## TlCuPdF5 [No. 74]
ML-r²SCAN results
hole effective mass: 1.76 m0

## BeIn4Se7 [C2]
ML-r²SCAN results
hole effective mass: 0.87 m0

## Re2Sb4O13 [No. 2]
ML-r2SCAN+rVV10 results
hole effective mass: 4.0 m0

## NaGd(NH2)4 [C2/c]
ML-r²SCAN results
hole effective mass: 6.1 m0

## SiH6N2OS [No. 14]
ML-r2SCAN+rVV10 results
hole effective mass: 5.1 m0

## Mn4I7 [No. 166]
ML-r2SCAN+rVV10 results
hole effective mass: 1.47 m0

## Na2GaYSe4 [No. 82]
ML-r2SCAN+rVV10 results
hole effective mass: 0.91 m0

## Tl2IBr [No. 166]
ML-r2SCAN+rVV10 results
hole effective mass: 0.40 m0

## Sr3Cu3Sc4O12 [I4/mcm]
ML-r²SCAN results
hole effective mass: 3.17 m0

## Gd(NO3)3 [No. 14]
ML-r2SCAN+rVV10 results
hole effective mass: 15.3 m0

## Cs6Rb3ScBi2Br12Cl6 [No. 2]
ML-r2SCAN+rVV10 results
hole effective mass: 7.0 m0

## Al2VO4(OH)3 [No. 12]
ML-r²SCAN results
hole effective mass: 3.6 m0

## SbAuO2F6 [No. 15]
ML-r2SCAN+rVV10 results
hole effective mass: 11.0 m0

## C24H20BRb [I-42m]
ML-r2SCAN+rVV10 results
hole effective mass: 13.3 m0

## Sr6Mn2SiTe4Se6 [Pnma]
ML-r²SCAN results
hole effective mass: 2.18 m0

## SrBi2O2F4 [No. 139]
ML-r2SCAN+rVV10 results
hole effective mass: 1.79 m0

## CoTeO4 [Pmn21]
ML-r2SCAN+U results
hole effective mass: 6.9 m0

## KBiP2Se6 [P21]
ML-r2SCAN+rVV10 results
hole effective mass: 1.94 m0

## Li2LuBiSe4 [No. 123]
ML-r2SCAN+rVV10 results
hole effective mass: 0.298 m0

## Ba2HoNbO6 [No. 225]
ML-r²SCAN results
hole effective mass: 2.21 m0

## Sr3As4O13 [No. 129]
ML-r²SCAN results
hole effective mass: 3.7 m0

## K2Mg3Cl8 [C2/m]
ML-r2SCAN+rVV10 results
hole effective mass: 6.3 m0

## CaZnPd2F12 [No. 148]
ML-r²SCAN results
hole effective mass: 8.8 m0

## Ra2Tb4PdPtO10 [No. 6]
ML-r²SCAN results
hole effective mass: 3.8 m0